Machine-learning estimates, not calculations

{"compound": "4H-SiC", "system": "nearest-neighbour configuration of substitutional Se on the Si site and the Cl-on-C substitution", "method": "ML-estimated HSE06", "remark": "shallow levels aren't counted", "transition level above valence band (0/-1) [eV]": 2.97}
{"compound": "TiO2", "space_group": "P42/mnm", "system": "interstitial Zn atoms carrying total charge 0, rutile", "method": "ML-predicted r2SCAN", "diffusion barrier [eV]": 0.79}
{"compound": "zinc-blende GaAs", "system": "complex of the W_Ga substitutional defect and the Cu interstitial at nearest-neighbour separation", "method": "surrogate HSE06", "remark": "shallow levels aren't counted", "thermodynamic charge transition level (+2/+1) from the valence band [eV]": 0.69}
{"compound": "zinc-blende GaSb", "system": "Nb at a site normally held by Ga adjacent to substitutional Ag on the Ga site", "method": "ML-estimated HSE06", "binding energy (positive if they attract) (Ag_Ga(0) + Nb_Ga(0) → Ag_Ga–Nb_Ga(0)) [eV]": 0.13}
{"compound": "fluorite CaF2", "system": "Y on Ca's site next to Zn on Ca's site", "method": "ML-estimated HSE06", "binding energy in the neutral charge state [eV]": 1.31}
{"compound": "α-Al2O3", "system": "Mg on Al's site next to interstitial K", "method": "ML-predicted HSE06", "remark": "shallow levels aren't counted", "transition level above valence band (0/-2) [eV]": 8.05}
{"compound": "zinc-blende ZnTe", "system": "Ga replacing a Te atom paired with a Li_i interstitial", "method": "ML-estimated HSE06", "pair binding energy for a Fermi level at the conduction band's bottom [eV]": 0.62}
{"compound": "hexagonal BN", "system": "one Zn atom in place of a host B atom in the first coordination shell of a single C atom replacing N", "method": "ML-estimated HSE06", "association energy for C_N(+1) + Zn_B(+1) → C_N–Zn_B(+2) [eV]": 1.86}
{"compound": "molybdenite (MoS2)", "space_group": "P63/mmc", "system": "Ca on Mo's site next to interstitial H", "method": "ML-estimated HSE06", "remark": "shallow levels aren't counted", "transition level for 0/-1 relative to the VBM [eV]": 0.22}
{"compound": "TiC", "space_group": "Fm-3m", "system": "Sb on Ti moving with a neighbouring V_Ti, rock-salt", "method": "surrogate r2SCAN", "activation energy for migration [eV]": 5.16}
{"compound": "ZnS", "space_group": "F-43m", "system": "As(S) diffusing via V(S) carrying total charge -1, zinc-blende", "method": "ML-estimated r2SCAN", "hopping barrier for long-range diffusion [eV]": 2.64}
{"compound": "monoclinic HfO2", "system": "complex of tantalum at a hafnium site and a Cr_i interstitial", "method": "estimated HSE06", "binding energy (positive if they attract) (Ta_Hf(0) + Cr_i(0) → Ta_Hf–Cr_i(0)) [eV]": 0.56}
{"compound": "bulk 2H-WS2", "system": "As_W-Re_W complex", "method": "estimated HSE06", "binding energy (attraction positive) for As_W(-1) + Re_W(+1) → As_W–Re_W(0) [eV]": 0.44}
{"compound": "beta-Ga2O3", "space_group": "C2/m", "system": "Te-on-O substitution adjacent to Cu at an interstitial site", "method": "ML-HSE06", "remark": "shallow levels aren't counted", "energy of the +4/+2 transition above the valence band top [eV]": 0.99}
{"compound": "zinc-blende SiGe", "space_group": "F-43m", "system": "complex of oxygen substituting for silicon and an extra, interstitial lithium atom, an ordered alloy", "method": "surrogate HSE06", "remark": "shallow levels aren't counted", "transition level below conduction band (0/-1) [eV]": 0.46}
{"compound": "C", "space_group": "Fd-3m", "system": "mobile interstitial Sb in the +3 charge state, diamond-cubic", "method": "ML-predicted r2SCAN", "hopping barrier for long-range diffusion [eV]": 5.54}